Estimates, from a fitted model

# ML-estimated refractive index; ML-estimated volume modulus [GPa]; ML-estimated band gap [electron-volts]; ML-estimated modulus of elasticity [GPa]
Ta3Bi2As2Ru3O20 is 2.42 140 1.70 166
Te4Nb3O15F (C2/c) is 2.21 51 3.44 85
Gd2Sr3H12O12 is 1.68 53 5.73 65
CsAgC2N2 is 1.52 14 4.38 15.8
GdNa3B2S6 is 2.10 34 3.11 39.0
LiAlBr4 (lithium aluminum bromide) is 1.69 11 6.07 15.0
KBaF3 (potassium barium fluoride) is 1.41 40 10.03 49.2
N2H8SnF6 is 1.44 22 6.89 31.9